Estimated by a model fitted to DFT

Formula	Functional	Interfacial work of separation [J/m²]
tantalum phosphide (001) [I4_1md]/discandium carbide (0001) [P-3m1] interface	ML-r2SCAN+rVV10	3.2